Machine-learning estimates for possibly hypothetical materials:

Formula  Space group  Case  Method  Remark  Result
Cl2 O11 Te6  Cmcm  -  ML-r2SCAN+rVV10  -  effective mass of electrons 1.37 m₀
PdInBi  F-43m  -  ML-r2SCAN  -  bare plasma frequency ω_pl 5.91 eV
Co2Si on InGaAs2(110)  -  -  ML-r2SCAN  -  interfacial energy per unit area (γ_int) 1.53 J/m^2
Au2 Hf1 Si1 Y1  P4/nmm  -  ML-r2SCAN  -  bare plasma frequency ω_pl 3.30 eV
La1 Mn1 O6 Sb1  I41/a  300 K  ML-r2SCAN  -  monoisotopic lattice thermal conductivity 8.0 W/m·K
amorphous Zr0.92Al0.04Ti0.04OxNy (N/(N+O) = 0.5)  -  -  ML-r2SCAN+rVV10  a learned potential made the glass  E-modulus 152 GPa
Cr1 N1  F-43m  Cr on the N site  ML-HSE06  further charges may be stable  (+1/0) thermodynamic transition level above the valence band edge 0.97 eV
Ge1 Ti6  C2/c  -  ML-r2SCAN  -  bare plasma frequency ω_pl 1.66 eV
Ge2 S17 Sr3 Zn6  R-3  -  ML-r2SCAN  -  static dielectric constant ε_0 13.6
Bi1 Ge2 La6  Immm  -  ML-r2SCAN  -  bare plasma frequency ω_pl 1.47 eV
Al1 Bi2 Ga1 O6  Cmcm  -  ML-HSE06  -  estimated E_gap 3.20 eV
amorphous B0.54Si0.46OxNy (N/(N+O) = 0.22)  -  -  ML-r2SCAN with HSE06's shift  a learned potential made the glass; this method failed a lab check  estimated E_g (Tauc) 5.59 eV
Ti2Ga5Ge  P-4m2  -  ML-r2SCAN  -  bulk resistivity at room temperature 17.9 micro-ohm cm
Al1 Ba2 Na5 O16 P4  Cc  -  ML-r2SCAN  -  hole mass 19.1 m₀
F6 Mg1 Mn2  C2/m  -  ML-r2SCAN+U  -  estimated E_gap 4.06 eV
Rb3(SeH)Se  P21/c  interstitial Rb  ML-HSE06  further charges may be stable  (+1/0) thermodynamic transition level above the valence band edge 2.48 eV